HfO2(331) surface in Fm-3m, from the bulk band edges by ML-HSE06 hybrid DFT -> ionization energy 6.83 eV
ordered Cs1.5Li0.5MoO4(01-11) surface in P-3m1, from the bulk band edges by ML-HSE06 hybrid DFT -> ionization energy 6.64 eV
Na2HfSi2O7 in P-1, (03-1) surface, from the bulk band edges by ML-HSE06 hybrid DFT -> ionization energy 7.89 eV
BiFe(BO3)2(01-15) surface in R-3, from the bulk band edges by ML-HSE06 hybrid DFT -> ionization energy 7.40 eV